Calculated results with some random noise added

Formula, Case, Functional, E_B (neutral) [eV]
monoclinic Ga2O3, Zn occupying one Ga site with substitutional Ca on the Ga site as its nearest neighbour, approximate HSE06, 0.42